| Crystal | Symmetry | System | Theory | Remark | Acceptor ionization energy (0/−1) [eV] |
|---|---|---|---|---|---|
| barium cyanamide | #166 | Ni dopant on a Ba site (Ni_{Ba}) | ML-HSE06 hybrid DFT | further charges may be stable | 2.38 |
| scandium oxychloride | #59 | N dopant on an O site (N_{O}) | ML-DD-RSH-CAM | further charges may be stable | 3.05 |
| Mg3SeS2 | Immm | N on Se's site | ML-r2SCAN with HSE06 band edges | further charges may be stable | 0.49 |
| ZrSnSe4 | #164 | Sb dopant on a Sn site (Sb_{Sn}) | ML-HSE06 hybrid DFT | further charges may be stable | 0.72 |
| LaOF | R-3m | F vacancy | ML-HSE06 hybrid DFT | further charges may be stable | 5.31 |
| Ga5As3Se3 | #8 | As on the Se site (As_{Se}) | ML-HSE06 hybrid DFT | further charges may be stable | 0.17 |
| Cu2CdSiTe2S2 | #42 | Li dopant on a Cd site (Li_{Cd}) | ML-r2SCAN with HSE06 band edges | further charges may be stable | 0.05 |
| MgCrN2 | #194 | N interstitial (N_{i}) | ML-HSE06 hybrid DFT | further charges may be stable | 0.83 |